formula & functional & remark & W$_{sep}$ [J/m²] \\
\hline
Ni(111) on YAlO3(001) (orthorhombic perovskite structure) & ML-r2SCAN+rVV10 & this method failed a lab check & 1.63 \\
Tl(0001) in contact with S-ended 211 MAX-structured Ti$_2$SC(0001) & ML-r2SCAN+rVV10 & this method failed a lab check & 1.13 \\
Co(0001) in contact with V-ended aluminium diboride-structured VB$_2$(0001) & ML-r2SCAN+rVV10 & this method failed a lab check & 5.30 \\
In(101) in contact with rhombohedral trifluoride-structured AlF$_3$(10$\bar{1}$0) & ML-r2SCAN+rVV10 & this method failed a lab check & 0.19 \\
Pb(001) in contact with rock salt-structured MgO(001) & ML-r2SCAN+rVV10 & this method failed a lab check & 0.38 \\
RuAl(110) in contact with scheelite-structured LiYF$_4$(101) & ML-r2SCAN+rVV10 & this method failed a lab check & 0.49 \\
Mg(0001) in contact with fluorite-structured BaF$_2$(111) & ML-r2SCAN+rVV10 & this method failed a lab check & 0.40 \\
Zr(0001) in contact with monoclinic tungsten trioxide-structured WO$_3$($\bar{1}$01) & ML-r2SCAN+rVV10 & this method failed a lab check & 3.56 \\
Tl(0001) in contact with rutile-structured SnO$_2$(100) & ML-r2SCAN+rVV10 & this method failed a lab check & 0.78 \\
Tl(0001) on Ru-ended RuSi(111) (caesium chloride structure) & ML-r2SCAN+rVV10 & this method failed a lab check & 1.64 \\
Ni(111) in contact with Ta-ended CuAl2-structured Ta$_2$B(001) & ML-r2SCAN+rVV10 & this method failed a lab check & 5.38 \\
Cr(110) in contact with β-YF3-structured YF$_3$(111) & ML-r2SCAN+rVV10 & this method failed a lab check & 0.96 \\
Ta(110) in contact with cubic perovskite-structured KMgF$_3$(110) & ML-r2SCAN+rVV10 & this method failed a lab check & 0.87 \\
Bi(0001) in contact with sinoite-structured Si$_2$N$_2$O(110) & ML-r2SCAN+rVV10 & this method failed a lab check & 0.54 \\
Ag(001) in contact with rock salt-structured NaCl(110) & ML-r2SCAN+rVV10 & this method failed a lab check & 0.46 \\
Re(0001) in contact with TiSi$_2$(111) (C54 type) & ML-r2SCAN+rVV10 & this method failed a lab check & 4.11 \\